Surrogate-model predictions

At the surrogate HSE06 level, W on Al's site next to Zr on Al's site in wurtzite AlN in P63mc shows a pair binding energy (energy released on pairing) for (W<sub>Al</sub>-Zr<sub>Al</sub>)<sup>+</sup> from W<sub>Al</sub><sup>0</sup> + Zr<sub>Al</sub><sup>+</sup> of 0.49 eV.

At the ML-estimated HSE06 level, interstitial Cu next to interstitial Ni in monoclinic HfO2 in P21/c shows a pair binding energy (energy released on pairing) for (Cu<sub>i</sub>-Ni<sub>i</sub>)<sup>-</sup> from Cu<sub>i</sub><sup>-</sup> + Ni<sub>i</sub><sup>0</sup> of 0.7 eV.

According to ML-estimated HSE06, the Ni–S complex (Ni<sub>i</sub>–S<sub>N</sub>) in wurtzite GaN has a pair binding energy (energy released on pairing) for (S<sub>N</sub>-Ni<sub>i</sub>)<sup>2+</sup> from S<sub>N</sub><sup>+</sup> + Ni<sub>i</sub><sup>+</sup> of -0.62 eV.

According to ML-predicted HSE06, the Ga–C complex (GaSc–CSc) in bixbyite Sc<sub>2</sub>O<sub>3</sub> has a pair binding energy (energy released on pairing) for (C<sub>Sc</sub>-Ga<sub>Sc</sub>)<sup>+</sup> from C<sub>Sc</sub><sup>+</sup> + Ga<sub>Sc</sub><sup>0</sup> of 0.55 eV.

At the surrogate HSE06 level, the Ca–Be complex (CaGa–BeGa) in InGaZnO<sub>4</sub> in No. 10 (an ordered alloy) shows a pair binding energy (energy released on pairing) for neutral defects of 0.94 eV.

According to ML-predicted HSE06, the Be–Be complex (BeIn–BeIn) in cubic In<sub>2</sub>O<sub>3</sub> has a pair binding energy (energy released on pairing) for (Be<sub>In</sub>-Be<sub>In</sub>)<sup>+</sup> from Be<sub>In</sub><sup>0</sup> + Be<sub>In</sub><sup>+</sup> of 1.13 eV.

According to ML-estimated HSE06, the Si–O complex (SiMo–OS) in 2H-MoS<sub>2</sub> has a pair binding energy (energy released on pairing) for Fermi energy at mid-gap of 0.24 eV.

According to ML-estimated HSE06, Sn on Al's site next to Zn on Al's site in α-Al2O3 in R-3c has a pair binding energy (energy released on pairing) for (Sn<sub>Al</sub>-Zn<sub>Al</sub>)<sup>0</sup> from Sn<sub>Al</sub><sup>+</sup> + Zn<sub>Al</sub><sup>-</sup> of 0.63 eV.

According to estimated HSE06, the Cr–Ag complex (Cr<sub>i</sub>–Ag<sub>Si</sub>) in diamond cubic Si has a pair binding energy (energy released on pairing) for (Ag<sub>Si</sub>-Cr<sub>i</sub>)<sup>0</sup> from Ag<sub>Si</sub><sup>-</sup> + Cr<sub>i</sub><sup>+</sup> of 1.41 eV.

At the ML-predicted HSE06 level, the Sc–B complex (ScSi–BSi) in alpha-quartz SiO<sub>2</sub> in No. 154 shows a pair binding energy (energy released on pairing) for (B<sub>Si</sub>-Sc<sub>Si</sub>)<sup>2-</sup> from B<sub>Si</sub><sup>-</sup> + Sc<sub>Si</sub><sup>-</sup> of -0.81 eV.

According to ML-predicted HSE06, O on N's site next to Se on N's site in h-BN in P63/mmc has a pair binding energy (energy released on pairing) for Fermi energy at the conduction band edge of 0.93 eV.

According to estimated HSE06, a complex of a vanadium-for-Si substitution and a Re-for-C substitution in 4H-SiC has a pair binding energy (energy released on pairing) for neutral defects of 2.14 eV.

At the ML-estimated HSE06 level, a vacancy of Zn next to interstitial Li in wurtzite ZnO in P63mc shows a pair binding energy (energy released on pairing) for Fermi energy at the valence band edge of 0.83 eV.

According to ML-estimated HSE06, the Cl–N complex (Cl<sub>i</sub>–N<sub>Ge</sub>) in diamond-cubic Ge in No. 227 has a pair binding energy (energy released on pairing) for (N<sub>Ge</sub>-Cl<sub>i</sub>)<sup>0</sup> from N<sub>Ge</sub><sup>-</sup> + Cl<sub>i</sub><sup>+</sup> of 1.91 eV.

At the ML-predicted HSE06 level, Si on C's site next to interstitial C in C in Fd-3m shows a pair binding energy (energy released on pairing) for (Si<sub>C</sub>-C<sub>i</sub>)<sup>-</sup> from Si<sub>C</sub><sup>0</sup> + C<sub>i</sub><sup>-</sup> of 2.11 eV.

At the ML-HSE06 level, the F–vacancy complex (F<sub>i</sub>–V<sub>Mg</sub>) in periclase (MgO) shows a pair binding energy (energy released on pairing) for (V<sub>Mg</sub>-F<sub>i</sub>)<sup>3-</sup> from V<sub>Mg</sub><sup>2-</sup> + F<sub>i</sub><sup>-</sup> of -0.46 eV.

At the surrogate HSE06 level, the N–Ge complex (NO–GeLa) in A-type La<sub>2</sub>O<sub>3</sub> shows a pair binding energy (energy released on pairing) for (Ge<sub>La</sub>-N<sub>O</sub>)<sup>6+</sup> from Ge<sub>La</sub><sup>+</sup> + N<sub>O</sub><sup>5+</sup> of 0.94 eV.

At the surrogate HSE06 level, the vacancy–Be complex (VSi–BeZr) in zircon-type ZrSiO<sub>4</sub> shows a pair binding energy (energy released on pairing) for (Be<sub>Zr</sub>-V<sub>Si</sub>)<sup>+</sup> from Be<sub>Zr</sub><sup>+</sup> + V<sub>Si</sub><sup>0</sup> of 1.7 eV.

According to estimated HSE06, the H–Al complex (H<sub>i</sub>–Al<sub>Ga</sub>) in cubic GaAs has a pair binding energy (energy released on pairing) for Fermi energy at mid-gap of 0.08 eV.

According to estimated HSE06, the F–Al complex (F<sub>i</sub>–Al<sub>Ca</sub>) in CaF<sub>2</sub> in No. 225 has a pair binding energy (energy released on pairing) for Fermi energy at mid-gap of 1.01 eV.

According to ML-estimated HSE06, C on P's site next to W on In's site in zinc-blende InP in F-43m has a pair binding energy (energy released on pairing) for (C<sub>P</sub>-W<sub>In</sub>)<sup>+</sup> from C<sub>P</sub><sup>-</sup> + W<sub>In</sub><sup>2+</sup> of 0.87 eV.

At the ML-estimated HSE06 level, Zr on Ga's site next to interstitial Cu in β-Ga2O3 in C2/m shows a pair binding energy (energy released on pairing) for (Zr<sub>Ga</sub>-Cu<sub>i</sub>)<sup>3+</sup> from Zr<sub>Ga</sub><sup>+</sup> + Cu<sub>i</sub><sup>2+</sup> of -0.74 eV.

According to ML-HSE06, the vacancy–Be complex (VO–BeGe) in α-quartz GeO<sub>2</sub> has a pair binding energy (energy released on pairing) for neutral defects of 3.85 eV.

At the surrogate HSE06 level, the Li–C complex (Li<sub>i</sub>–C<sub>Hf</sub>) in ordered Hf<sub>0.5</sub>Zr<sub>0.5</sub>O<sub>2</sub> in No. 7 (an ordered alloy) shows a pair binding energy (energy released on pairing) for Fermi energy at the conduction band edge of 2.41 eV.